Surrogate-model predictions

With surrogate r2SCAN+rVV10, we obtain for Cmcm Pd3Te2(110) on Pnma Ni3B(010) a work of separation of 3.07 J/m².

Calculations on P-6m2 NbN(10-10) on C2/m NbAs2(20-1) with surrogate r2SCAN+rVV10 yield a work of separation of 1.01 J/m².

Calculations on a film of trigonal CaSb$_2$O$_6$(11$\bar{2}$0) on rhombohedral CdCl$_2$(0001) with surrogate r2SCAN+rVV10 yield a work of separation of 0.24 J/m².

Calculations on a film of FeB-type ZrGe(110) on trigonal MgO$_2$H$_2$(0001) with surrogate r2SCAN+rVV10 (remark: this method failed a lab check: work of separation) yield a work of separation of 0.79 J/m².